Learned estimates of DFT results for known or invented materials

SiGe$_7$Te$_{14}$O$_2$ (P-42m, #111); ML-r2SCAN+rVV10; bulk modulus 20 GPa
Sr$_2$As (Fm-3m, #225), (100)-oriented surface; ML-r2SCAN meta-GGA; adsorption energy of H by r2SCAN -0.9 eV
AuHg$_2$AlTe$_4$ (I-42m, #121), Cu$_{\mathrm{Al}}$ defect; an ML model of the study of a defect (r2SCAN, against HSE06's band edges) (remark: further charges may be stable); defect's formation energy in mid-gap, under the growth that favours it 0.6 eV
CaYAgGe (F-43m, #216); ML-r2SCAN meta-GGA; plasma frequency 3.4 eV